Surrogate-model predictions

1. La(001)/NbC(110) stack: estimated r2SCAN+rVV10 (remark: this method has passed no lab check, and failed one on pairs that react) W_sep 3.51 J m-2
2. Cu3Sn(100) grown on SrBi2O4(100): estimated r2SCAN+rVV10 (remark: this method failed a lab check: work of separation) W_sep 0.41 J m-2
3. CrB4(101) grown on Cu(110): estimated r2SCAN+rVV10 W_sep 3.07 J m-2
4. NbPd3(101) grown on HfTe3(001): estimated r2SCAN+rVV10 W_sep 2.53 J m-2
5. PaIr3(111) grown on MgAl2Se4(0001): estimated r2SCAN+rVV10 (remark: this method failed a lab check: work of separation) W_sep 0.85 J m-2
6. Ni3Se2(10-11) grown on MoP(10-11): estimated r2SCAN+rVV10 W_sep 2.37 J m-2
7. Zr2InN(0001) grown on Ca4As2O(001): estimated r2SCAN+rVV10 (remark: this method failed a lab check: work of separation) W_sep 1.36 J m-2
8. PtGe(001) grown on Mo2B(101): estimated r2SCAN+rVV10 W_sep 3.49 J m-2
9. Pt2Si(101) grown on TbAs(100): estimated r2SCAN+rVV10 W_sep 1.75 J m-2
10. I4/mcm Mo5Ge3(110) on Pm-3m ScAl3(111): estimated r2SCAN+rVV10 W_sep 3.08 J m-2
11. ScS(100) grown on Ni3B(011): estimated r2SCAN+rVV10 W_sep 2.51 J m-2
12. NbTe2(10-1) grown on trigonal SiO2(10-10): estimated r2SCAN+rVV10 (remark: this method failed a lab check: work of separation) W_sep 1.02 J m-2
13. Pnma Sb2Se3(100) on Fm-3m LiF(100): estimated r2SCAN+rVV10 W_sep 0.2 J m-2
14. NbRuSb(110) grown on Cu2ZnGeS4(110): estimated r2SCAN+rVV10 W_sep 1.64 J m-2
15. Pt2Si(101) grown on Sn(101): estimated r2SCAN+rVV10 W_sep 2.12 J m-2
16. NbIr(101) grown on LiH(100): estimated r2SCAN+rVV10 (remark: this method failed a lab check: work of separation) W_sep 1.48 J m-2
17. FeSi(100) grown on PbTe(100): estimated r2SCAN+rVV10 W_sep 1.64 J m-2
18. RuAl(110) grown on IrAs3(100): estimated r2SCAN+rVV10 (remark: this method failed a lab check: work of separation) W_sep 2.43 J m-2
19. TaAs2(10-1) grown on Zn(0001): estimated r2SCAN+rVV10 W_sep 1.01 J m-2
20. Cmcm ScGe(111) on P63/mmc C(0001): estimated r2SCAN+rVV10 W_sep 0.31 J m-2
21. Na(110) on TaC(110) (rock salt structure): estimated r2SCAN+rVV10 (remark: this method has passed no lab check, and failed one on pairs that react) W_sep 1.83 J m-2
22. SrTl(110) grown on MoSi2(110): estimated r2SCAN+rVV10 W_sep 1.9 J m-2
23. FeSn(0001) grown on ThNi2(0001): estimated r2SCAN+rVV10 W_sep 3.78 J m-2
24. TaC(100) grown on ScPd3(110): estimated r2SCAN+rVV10 W_sep 2.64 J m-2